A fitted model's guesses for materials that may not exist (not simulated directly):

GaP1−xSbx (x = 0.8125)/In0.0625Al0.25Ga0.6875As0.4375Sb0.5625 heterostructure on a (001) InP substrate | ML-HSE06 + spin-orbit coupling (remark: this method failed a lab check) | barrier height for holes going from GaP0.1875Sb0.8125 to In0.0625Al0.25Ga0.6875As0.4375Sb0.5625 0.26 eV
Na2In2Se3 (P21/c) | ML-HSE06+D3 | predicted E_gap 1.86 eV
AlGaN2 (000-1)/La3In interface | ML-r2SCAN meta-GGA | interface energy per unit area -0.31 J/m²
Sb (0001) on a Sr3Ti2O7 (001) substrate | ML-r2SCAN+rVV10 with HSE06 band edges (remark: this method failed a lab check) | E_c − E_F at the interface 2.30 eV
Pnma SrTa2O6(100) on F-43m CuI(110) | ML-r2SCAN+rVV10 (remark: this method failed a lab check) | W_sep 0.49 J/m²
cadmium indate (CdIn2O4) (R-3m, #166), (0001)-oriented surface | ML-r2SCAN meta-GGA | surface energy γ 0.32 J/m²
Er2 Na2 Se1 Te3 (R-3m, #166) | ML-r2SCAN meta-GGA | static dielectric constant ε_0 14.7
Ag1 Ca1 Sc1 Te3(151) (Cmcm, #63) | ML-r2SCAN+rVV10 | ionization potential (IP) 4.79 eV